Estimates for ideal, clean interfaces

compound  theory  remark  work of separation per unit area [J/m^2]
body-centered cubic Na(111)/tetragonal NiSi3P4(102)  estimated r2SCAN+rVV10  this method failed a lab check: work of separation  1.3
trigonal Ti2O(10-10)/cubic ZnS(111)B  estimated r2SCAN+rVV10  this method failed a lab check: work of separation  2.9
tetragonal BaMoO4(112)/orthorhombic ZnAs(100)  estimated r2SCAN+rVV10  -  0.5
face-centered cubic Pt(100)/pyrochlore La2Sn2O7(100)  estimated r2SCAN+rVV10  this method failed a lab check: work of separation  1.4
orthorhombic Pd2B(010)/orthorhombic V2B3(111)  estimated r2SCAN+rVV10  -  3.2
P63/mmc NiSb(10-11) on R-3m Ba2NF(10-14)  estimated r2SCAN+rVV10  this method failed a lab check: work of separation  1.6
orthorhombic IrSi(011)/orthorhombic SiS2(110)  estimated r2SCAN+rVV10  this method failed a lab check: work of separation  0.4
cubic NbN(100)/face-centered cubic Pd(100)  estimated r2SCAN+rVV10  -  3.1
hexagonal YCu5(11-21)/cubic FeNi3(111)  estimated r2SCAN+rVV10  -  3.5
bct In(110)/hexagonal TaSi2(10-10)  estimated r2SCAN+rVV10  -  2
cubic ScS(100)/cubic AgBr(100)  estimated r2SCAN+rVV10  this method failed a lab check: work of separation  1
I4mm Pb2ZrTiO6(110) [perovskite (100)] on Cmcm Sr3Sn2O7(100)  estimated r2SCAN+rVV10  -  2.8
tetragonal Pt2Si(101)/D0a Cu3Al(021)  estimated r2SCAN+rVV10  -  2.7
hexagonal Cd(0001)/hexagonal CdSe(0001)A  estimated r2SCAN+rVV10  this method failed a lab check: work of separation  0.5
monoclinic CoGe(001)/trigonal Zr5Te6(10-10)  estimated r2SCAN+rVV10  -  2.4
α-Ga(111)/rhombohedral GeTe(11-20)  estimated r2SCAN+rVV10  this method failed a lab check: work of separation  1